# Surrogate-model predictions for known or invented materials (not simulated directly)

MgCdSn$_2$As$_4$ (magnesium cadmium tin arsenide) in #82 was studied in ML-r²SCAN, where its K$_0$ equals 54 GPa.
the Li-Ag-Nb compound LiAg$_2$Nb$_5$ in #71 was studied in ML-r²SCAN, where its K$_0$ equals 126 GPa.
Within ML-r²SCAN, Y$_5$Sn$_3$B (yttrium tin boride) in #193 is found to have a K$_0$ of 67 GPa.
Within ML-r²SCAN, the Li-Au-In compound LiAu$_2$In in #51 is found to have a K$_0$ of 80 GPa.
Within ML-r2SCAN+rVV10, Be$_{10}$Zn$_2$Te$_3$Se$_9$ in #10 is found to have a K$_0$ of 68 GPa.
Zn3SrGa3Al3O12Te in R3c was studied in ML-r²SCAN, where its K$_0$ equals 107 GPa.
Within ML-r²SCAN, Sr$_3$GeO$_4$ in #205 is found to have a K$_0$ of 69 GPa.
the Y-Ag-In compound YAgIn$_6$ in #65 was studied in ML-r²SCAN, where its K$_0$ equals 56 GPa.
RaSr$_4$Li$_8$Sb$_3$As$_3$ in #26 was studied in ML-r2SCAN+rVV10, where its K$_0$ equals 36.2 GPa.
GaHfNbO6 in P321 was studied in ML-r²SCAN, where its K$_0$ equals 214 GPa.
Within ML-r²SCAN, MnAl$_3$N$_4$ (manganese aluminum nitride) in #8 is found to have a K$_0$ of 194 GPa.
the Pd-Pt-Bi compound Pd$_5$Pt$_4$Bi in #139 was studied in ML-r²SCAN, where its K$_0$ equals 195 GPa.
Within ML-r²SCAN, the La-Ti-Au-Ga compound LaTiAu$_2$Ga in #119 is found to have a K$_0$ of 103 GPa.
Within ML-r2SCAN+rVV10, Ba$_3$PbSeS$_3$ in #123 is found to have a K$_0$ of 47.3 GPa.
KAgMnWO6 in P21 was studied in ML-r2SCAN+U, where its K$_0$ equals 107 GPa.
Within ML-r²SCAN, the V-Mn compound V$_{11}$Mn in #71 is found to have a K$_0$ of 153 GPa.